| compound | symmetry | system | functional | remark | result |
|---|---|---|---|---|---|
| orthorhombic Nb3Pd4RhS9O3 | Cmmm | - | ML-DFT-r2SCAN | - | intraband plasma frequency 1.6 eV |
| a-C50Co38H12 (2.341 g/cm3) | - | - | ML-r²SCAN+rVV10 | a learned potential made the glass | energy of formation from the elements 0.4 eV per atom |
| hexagonal intermetallic Cr2AlIr6 | P6/mmm | - | ML-DFT-r2SCAN | - | incompressibility 277 GPa |
| tetragonal titanium tantalum oxide Ti2Ta2O9 | I41/amd | V_O | ML-DD-RSH-CAM | further charges may be stable | charge-state transition level (0/-) referenced to the VBM 4.5 eV |